Task: estimate the ML-r2SCAN meta-GGA result for AgAl2Rb3S4 (space group P21/c).
Answer: formation energy per atom -1.2 eV atom⁻¹

Q: What does ML-r2SCAN meta-GGA give for AlCa2O6Sn (space group P21/c)?
A: The shear modulus of elasticity is 71 GPa.

Q: What does ML-r2SCAN+rVV10 give for CsLiCdCl4 (space group P21/m)?
A: The average electron effective mass is 0.5 m_0.

Q: What does an ML model of a dielectric-dependent hybrid+SOC give for the lead titanate/sodium niobate interface on a (001) Ba0.5Pb0.5TiO3 substrate (remark: this method failed a lab check)?
A: The conduction band offset (NaNbO3 relative to PbTiO3) is -0.2 eV.

Q: What does ML-r2SCAN meta-GGA give for neutral Va_Bi in Bi6GaSc12 (space group Im-3) (Bi-rich)?
A: The ΔEf is 3.3 eV.

Q: What does ML-r2SCAN+rVV10 give for a (110) slab of Cu2NbSi (space group Fm-3m)?
A: The workfunction is 4.6 eV.

Q: What does ML-r2SCAN meta-GGA give for the (111) surface of RbRhUS3 (space group Cmcm)?
A: The workfunction is 3.7 eV.

Q: What does ML-r2SCAN+rVV10 give for PaSe4Y (space group C2/m)?
A: The average electron effective mass is 6 m_0.

Q: What does ML-r2SCAN with HSE06 band edges give for Be_i in Be4N4Th (space group I41/amd) (remark: further charges may be stable)?
A: The (+/0) donor level above the valence band is 2.7 eV.

Task: estimate the ML-r2SCAN+rVV10 with HSE06 band edges result for cadmium telluride (100) [F-43m] with an aluminum (110) [Fm-3m] overlayer (remark: this method failed a lab check).
Answer: Ec − EF at the interface 0.4 eV

Task: estimate the ML model of a dielectric-dependent hybrid+SOC result for the β-(InxGa1−x)2O3 (x = 0.25)/β-Al1.25In0.25Ga0.5O3 interface on a (−201) β-AlGaO3 substrate (remark: this method failed a lab check).
Answer: conduction band offset (β-Al1.25In0.25Ga0.5O3 relative to β-In0.5Ga1.5O3) 1.0 eV

Q: What does ML-r2SCAN+rVV10 with HSE06 band edges give for the CuPN2 (101) [I-42d]/Ba5Nb4O15 (0001) [P-3m1] interface?
A: The valence band offset (CuPN2 relative to Ba5Nb4O15) is 1.6 eV.

Q: What does ML-r2SCAN+D4 give for a (010) slab of HfO6Ti2 (space group P21/c)?
A: The ionization potential (IP) is 7.8 eV.

Task: estimate the ML-r2SCAN+rVV10 with HSE06 band edges result for a titanium nitride (001)/sodium tantalate (001) (orthorhombic perovskite structure) stack.
Answer: Ec − EF at the interface 0.0 eV

Q: What does ML-r2SCAN meta-GGA give for amorphous Hf18Se74Te8 (remark: a learned potential made the glass)?
A: The total dielectric constant (electronic + ionic) is 15.

Q: What does ML-r2SCAN+rVV10 with HSE06 band edges give for O on Bi's site in Bi2TeO2 (space group R3m) (remark: further charges may be stable)?
A: The (+/0) donor level above the valence band is 0.2 eV.

Task: estimate the ML-r2SCAN meta-GGA result for BiMgO5P (space group P21/c) (remark: without LO-TO splitting).
Answer: maximum zone-center phonon frequency (no LO-TO splitting) 1099 1/cm

Task: estimate the ML-DFT (PBEsol) result for a (001) slab of S4Te5VZr5 (space group P-1).
Answer: surface energy σ 0.4 J m⁻²

Task: estimate the ML-r2SCAN+rVV10 result for the vanadium dihydride (110) [Fm-3m]/titanium disilicide (001) [Fddd] interface, coincidence cell 4 (remark: this method failed a lab check).
Answer: work of separation W_sep 3.1 J m⁻²

Task: estimate the ML-r2SCAN meta-GGA result for PrCo4As12 (space group P2/m).
Answer: formation energy per atom -0.4 eV atom⁻¹

Q: What does ML-r2SCAN meta-GGA give for Al3Au6Cu17Hf10 (space group Pmm2)?
A: The estimated band gap Eg is 0.0 eV.

Q: What does ML-r2SCAN with HSE06's shift give for amorphous Ba27Ta5As57Te11 (remark: a learned potential made the glass; this method failed a lab check)?
A: The estimated Tauc-plot optical bandgap is 1.6 eV.

Q: What does ML-r2SCAN meta-GGA give for Mo3Si on GaN(0001)?
A: The γ_int is 1.9 J m⁻².

Q: What does ML-r2SCAN meta-GGA give for BY2 (space group R-3m)?
A: The room-temperature resistivity is 57 μΩ-cm.

Q: What does ML-r2SCAN meta-GGA give for Ca2FePd6 (space group P42/mnm)?
A: The ħω_p is 3.4 eV.

Task: estimate the ML-r2SCAN meta-GGA result for InLa2NiPt6 (space group R-3m).
Answer: estimated band gap Eg 0.0 eV

Q: What does ML-r2SCANh give for ZnAl2SnN4 (space group P-1)?
A: The formation energy per atom is -0.8 eV atom⁻¹.

Task: estimate the ML-r2SCAN meta-GGA result for a (001) slab of Ce2Po2Te (space group I4/mmm) (from the bulk band edges).
Answer: ionization potential (IP) 4.8 eV

Task: estimate the ML-r2SCAN+rVV10 result for the Zr3GeO8 (101) [I-42m]/Mg2PN3 (100) [Cmc21] interface (remark: this method failed a lab check).
Answer: work of separation W_sep 2.1 J m⁻²

Q: What does ML-r2SCAN with HSE06 band edges give for Va_N in Be2N3P (space group Imm2) (remark: further charges may be stable)?
A: The (+/0) donor level above the valence band is 3.4 eV.

Q: What does ML-r2SCAN meta-GGA give for CZr (space group F-43m)?
A: The bulk modulus B is 171 GPa.

Task: estimate the ML-r2SCAN+rVV10 with HSE06 band edges result for the nickel ditelluride/hafnium disulfide monolayer contact (remark: this method failed a lab check).
Answer: Ec − EF at the interface 0.3 eV